triclinic BaNi2(AsO4)2 (-111) (No. 2); ML-r2SCAN+U; E_surf 0.63 J m-2
Al24SnSi5O48 (Cmc21), (010) surface; ML-r2SCAN; VBM depth below vacuum 7.22 eV
InAsP (P content 56.25%)/In0.125Al0.125Ga0.75As0.5Sb0.5 heterojunction, pseudomorphic on GaSb(001); ML-HSE06+SOC (remark: this method failed a lab check); CBO (In0.125Al0.125Ga0.75As0.5Sb0.5 relative to InAs0.4375P0.5625) 0.27 eV
WN on BeTe(001); ML-r2SCAN; specific interfacial energy -1.16 J m-2
trichromium silicide on SiGe(001); ML-r2SCAN with HSE06 band edges (remark: this method failed a lab check); barrier height ΦBn 0.68 eV
triclinic KCrGa2Si2Sb2Se4 (No. 1); ML-r2SCAN; r2SCAN-BTE orientationally averaged lattice thermal conductivity at 300 K in the isotopically pure limit 1.50 W/(m·K)
beryllium oxide (10−10) with a lead(111) overlayer; ML-r2SCAN+rVV10 with HSE06 band edges; barrier height ΦBn 4.94 eV
orthorhombic Ta7Rh4N4 (No. 31); ML-r2SCAN; E_f -0.94 eV per atom
AgFeS2 (Ibam), (010) surface; ML-r2SCAN; adsorption energy of OOH calculated with the r²SCAN functional 4.40 eV
triclinic Mg2BiO4 (No. 1), point defect v_Bi, in the growth environment that most promotes this defect; ML-r2SCAN with HSE06 band edges (remark: further charges may be stable); formation energy with the Fermi level at midgap 2.40 eV
Pa5Ta2ZnFe2Co8 (Amm2); ML-r2SCAN; predicted electronic band gap 0.00 eV
Ta2Pd3Se8 (Pbam), Ta vacancy; ML-HSE06 (remark: further charges may be stable); trap level Et − Ev (0/−) 0.79 eV
In4SnS4 (Pa-3); ML-r2SCAN+rVV10; bulk modulus B0 33.3 GPa
a-Al2O3-La2O3-TiO2 (molar ratio 58.7:33.7:7.7); ML-r2SCAN with HSE06's shift (remark: a learned potential made the glass; this method failed a lab check); predicted Tauc gap 4.99 eV
1T-TaSe2/ML bismuth oxybromide contact; ML-r2SCAN+rVV10; unrelaxed work of adhesion 0.23 J m-2
triclinic Sc3Y13O24 (No. 1); ML-r2SCAN; mh 6.8 m0
orthorhombic CaAgIn (No. 62), point defect v_Ca^{×}, under calcium-rich conditions; ML-r2SCAN; formation energy 2.23 eV
MnIn3Ga8Ag6Au18 (Amm2); ML-r2SCAN; predicted electronic band gap 0.00 eV
triclinic ordered Rb0.5K0.5FeI4 (No. 1); ML-r2SCAN+U+rVV10; E_f -0.75 eV per atom
rhombohedral CaGa2ZrO6 (No. 146); ML-r2SCAN; electronic part of the relative permittivity (εel) 4.09
P63/mmc Sm(0001) on Ia-3 Gd2O3(110); ML-r2SCAN+rVV10 with HSE06 band edges (remark: this method failed a lab check; 4f levels left out); barrier height ΦBn 0.89 eV
Rb2Ba2Sr15C2O22 (P-1); ML-r2SCAN; bulk modulus B0 70 GPa
orthorhombic MgBeS2 (No. 31); ML-r2SCAN; electronic part of the relative permittivity (εel) 4.40
Si0.875Ge0.125/Si0.03125Ge0.96875 on Si0.25Ge0.75(001); ML-HSE06+SOC (remark: this method failed a lab check); VBO (Si0.875Ge0.125 relative to Si0.03125Ge0.96875) -0.56 eV
Fm-3m SrO(100) on Fd-3m Si(110), fit 3; ML-r2SCAN+rVV10 (remark: this method failed a lab check); interfacial work of separation 0.92 J m-2
orthorhombic Ru5NiGa6 (No. 71); ML-r2SCAN; ωp 4.94 eV
trigonal Ba2Y3Ti3NbO15 (No. 165); ML-r2SCAN; bulk modulus B0 156 GPa
cubic ordered Mg0.75Cd0.25Te (No. 215), Mg_Cd + Cd_Mg antisite pair, charge: 0; ML-r2SCAN+rVV10; antisite pair formation energy (nearby sites) -0.03 eV
YRh5 on silicon(001), with segregated H; ML-r2SCAN with HSE06 band edges (remark: this method failed a lab check); barrier height ΦBn 0.53 eV
cubic CeTi7N8 (100) (No. 225); ML-RPBE; RPBE ΔE_ads(*N) 0.26 eV
Nb on AlAs(110); ML-r2SCAN; specific interfacial energy 0.60 J m-2
yttrium fluoride (010) with a bismuth(0001) overlayer; ML-r2SCAN+rVV10 (remark: this method failed a lab check); interfacial work of separation 0.21 J m-2